# Surrogate-model predictions (not calculations)

| Compound | Theory | Remark | Electron barrier height [eV] |
|---|---|---|---|
| Hf₅Sn₃/BP(001) interface | ML-r2SCAN with HSE06 band edges | this method failed a lab check | 0.98 |